# ML estimates for real and hypothetical materials

crystal & space group & case & theory & result \\
\hline
amorphous silicon scandium aluminum oxynitride (Sc/(Si+Sc+Al) = 0.39, Al/(Si+Sc+Al) = 0.14, N/(N+O) = 0.21) & - & - & an ML model of a learned potential & density 3.07 g/cm^3 \\
Ga$_{4}$Hf$_{3}$O$_{12}$ (gallium hafnium oxide) & P$\bar{1}$ & (112) slab & ML-RPBE & RPBE adsorption energy of N 2.18 eV \\
PbP$_{2}$O$_{6}$ & P2$_{1}$/m & - & ML-r2SCAN meta-GGA & estimated VBM–CBM gap 5.12 eV \\
NaVN$_{2}$ (sodium vanadium nitride) & R32 & neutral nitrogen vacancy, N-rich limit & ML-r2SCAN meta-GGA & energy of formation 2.38 eV \\